Source of all values: a machine-learned model estimating the named method's output, not calculations or measurements. Some random noise has been added.

Estimated r2SCAN segregation energy (minimum dopant energy over interface sites minus its energy within the semiconductor) for a single Au interstitial where Ir meets Si(111) (remark: an idealized interface): -2.3 eV.
If you need the segregation energy (negative when the best interface site is more stable than a site inside the semiconductor) for the CoSi/Si(111) interface with one F atom in an interstitial position (remark: an idealized interface), estimated r2SCAN gives -1.5 eV.
Modelling the Ru interstitial at the Si(001) face beneath a layer of LaC2 (remark: an idealized interface) with estimated r2SCAN, one finds that the solute segregation energy (energy with the dopant at its preferred interface site less that with it in the semiconductor) is about -2.2 eV.
Using estimated r2SCAN, we find that the segregation energy (energy change on moving the dopant from inside the semiconductor to its most stable interface site) for substitutional C located at the Si(110)/CaGe boundary (remark: an idealized interface) is about -0.1 eV.
With the estimated r2SCAN functional, the minimum segregation energy (interface minus semiconductor interior, at the most favourable site) for Be on a host lattice site located at the Si(111)/Ti3Ga (relaxed from COD 1523233) boundary (remark: an idealized interface) works out to about -1.6 eV.
Entry for the Na_i defect at an interface site in the amorphous TiZrO4/Ge(001) stack (remark: an idealized interface; a learned potential made the glass): estimated r2SCAN minimum segregation energy (interface minus semiconductor interior, at the most favourable site) = -2.1 eV.
For the solute segregation energy (energy with the dopant at its preferred interface site less that with it in the semiconductor) of the IrO2/Si(111) interface with one Cu atom in an interstitial position (remark: an idealized interface), estimated r2SCAN yields -1.4 eV.
Using estimated r2SCAN, we find that the bulk-to-interface transfer energy (dopant energy at the best interface site minus that in the semiconductor) for the Te_Si substitutional defect at the NiAs2/Si(001) interface (remark: an idealized interface) is -1.9 eV.
For the bulk-to-interface segregation energy of substitutional Ga at an interface site in the Sc3In/Si(110) stack (remark: an idealized interface), estimated r2SCAN yields about -0.8 eV.
With the estimated r2SCAN functional, the dopant segregation energy (positive if the dopant prefers the semiconductor interior to every interface site) for an extra B atom between lattice sites at the interface of Si(001) with an overlayer of Ni2In3 (remark: an idealized interface) works out to -3.22 eV.
The value we adopt for the estimated r2SCAN interfacial segregation energy (energy at the preferred interface site, taking the semiconductor interior as zero) of an extra N atom between lattice sites at the interface of amorphous Sc0.6La0.4O1.5 on Si(001) (remark: an idealized interface; a learned potential made the glass) is -1.1 eV.
